{"compound": "CeW₆Se₈", "space_group": "R3̄, #148", "method": "ML-r2SCAN+rVV10", "formation energy [eV per atom]": -0.68}
{"compound": "(100)-oriented Mn₄Pd₄Pt₅ surface", "space_group": "I4/m, #87", "method": "ML-r²SCAN", "surface energy [J/m²]": 1.90}